# Learned estimates of DFT results for materials that may not exist (not first-principles results)

compound & space group & method & ε(0) \\
\hline
monoclinic KPr(CO$_3$)$_2$ & P2$_1$/m, #11 & ML-DFT-r2SCAN & 8.0 \\
orthorhombic Ba$_2$CdAsP & Cmc2$_1$, #36 & ML-r2SCAN and r2SCAN+rVV10 & 17.9 \\
triclinic Ca$_8$BeZn$_3$P$_8$ & P$\bar{1}$, #2 & ML-DFT-r2SCAN & 17.3 \\
cubic zinc indium sulfide (ZnIn$_2$S$_4$) & Fd$\bar{3}$m, #227 & ML-DFT-r2SCAN & 12.8 \\